Note: every value here is a machine-learned estimate of the named method's result; none was calculated or measured. Some random noise has been added.

The value we adopt for the surrogate HSE06 trapping energy (energy released when the neutral cluster binds one more neutral interstitial) of the Ag_i defect trapped by a vacancy with one Al on neighbouring lattice sites in silicon is 3.5 eV.
Next is the nearest-neighbour pair of Y on the Ge sublattice and the Ru_Si substitutional defect in SiGe, where surrogate HSE06 puts the binding energy (energy released when two neutral defects form a neutral pair) at about 2.5 eV.
Q: What is the surrogate HSE06 stepwise interstitial binding energy for one Cr atom in an interstitial position held at the vacancy-centred Se2V cluster in Ge (remark: all defects neutral)? A: 2.2 eV.
Property: interstitial detachment energy (cost of moving the added interstitial far from the cluster, all species neutral); system: the dopant-decorated vacancy GeV in silicon with Zr at an interstitial site attached; surrogate HSE06 value: 3.12 eV.
The surrogate HSE06 data give the interstitial detachment energy (cost of moving the added interstitial far from the cluster, all species neutral) for the defect in Ge made by adding one Ta atom in an interstitial position to a complex of one vacancy and four N on adjoining lattice sites as 4.3 eV.
As for Li occupying one Ge site adjacent to substitutional Au on the Ge site in SiGe, ordered as zinc blende (the real alloy is random), the pair dissociation energy (energy needed to split the neutral pair into isolated neutral defects) with surrogate HSE06 comes out at 0.7 eV.
Question: For the defect in Si made by adding an extra Ru atom between lattice sites to the vacancy-centred N4V cluster, what is the interstitial detachment energy (cost of moving the added interstitial far from the cluster, all species neutral) in surrogate HSE06? Answer: -0.25 eV.
The surrogate HSE06 functional places the pair dissociation energy (energy needed to split the neutral pair into isolated neutral defects) for B at an interstitial site immediately neighbouring Pd at a site normally held by Ge in SiGe, ordered as zinc blende (the real alloy is random) at 2.9 eV.
For a defect pair in SiGe with the Fe-on-Si substitution next to the Si monovacancy, the binding energy (cost of moving the two defects far apart, all species neutral) expected from surrogate HSE06 is about 0.6 eV.
The surrogate HSE06 pair binding energy (energy of the isolated neutral defects minus that of the neutral pair) for silicon with Cl on the Si sublattice sitting right next to an extra Au atom between lattice sites is 3.06 eV.
The binding energy (neutral pair relative to its separate neutral parts, positive if bound) that surrogate HSE06 assigns to a complex of Cd at a site normally held by Si and the Cu-on-Si substitution at nearest-neighbour separation in SiGe, ordered as zinc blende (the real alloy is random) is 0.78 eV.
Modelling Ag at a site normally held by Ge paired with Sr occupying one Ge site at nearest-neighbour distance in SiGe, ordered as zinc blende (the real alloy is random) with surrogate HSE06, one finds that the pair binding energy (neutral charge states, negative if unbound) is 1.2 eV.
Method: surrogate HSE06; property: defect-pair binding energy; structure: the nearest-neighbour configuration of the Sb_Si substitutional defect and the Cr-on-Ge substitution in SiGe, ordered as zinc blende (the real alloy is random) (remark: all defects neutral); value: 1.6 eV.
